| crystal | functional | remark | static relative permittivity |
|---|---|---|---|
| a-Si0.78Al0.17W0.05O1.965 | ML-DFT (r2SCAN) | a learned potential made the glass | 4.30 |
| a-Al0.74Zr0.26O1.63 | ML-DFT (r2SCAN) | a learned potential made the glass | 12.4 |
| amorphous B52Ga48 oxide | ML-DFT (r2SCAN) | a learned potential made the glass | 7.05 |
| a-Ta0.47Al0.46La0.07O1.97 | ML-DFT (r2SCAN) | a learned potential made the glass | 13.7 |
| a-La0.7Zr0.15Hf0.15O1.65 | ML-DFT (r2SCAN) | a learned potential made the glass | 25.3 |
| amorphous Zn67P18N8Ga7 oxide | ML-DFT (r2SCAN) | a learned potential made the glass | 10.5 |
| a-Al0.77Zr0.14Si0.09O1.615 | ML-DFT (r2SCAN) | a learned potential made the glass | 9.9 |
| amorphous In58Sb27Li15 oxide | ML-DFT (r2SCAN) | a learned potential made the glass | 15.0 |
| amorphous Hf69Y21La10 oxynitride with 24% N | ML-DFT (r2SCAN) | a learned potential made the glass | 21.9 |
| amorphous Sb51Ag5Se44 | ML-DFT (r2SCAN) | a learned potential made the glass | 32.0 |
| amorphous Mg78Ge22 oxide | ML-DFT (r2SCAN) | a learned potential made the glass | 10.1 |
| a-Si0.41Al0.32Sr0.27OxNy (N/(N+O) = 0.47) | ML-DFT (r2SCAN) | a learned potential made the glass | 10.0 |
| a-Ge0.86La0.14OxNy (N/(N+O) = 0.18) | ML-DFT (r2SCAN) | a learned potential made the glass | 10.8 |
| a-Al0.61Na0.39O1.11 | ML-DFT (r2SCAN) | a learned potential made the glass | 7.43 |
| a-Al0.86Mg0.11Si0.03O1.46 | ML-DFT (r2SCAN) | a learned potential made the glass | 8.5 |
| a-Sn0.75Li0.18Ga0.07O1.695 | ML-DFT (r2SCAN) | a learned potential made the glass | 13.9 |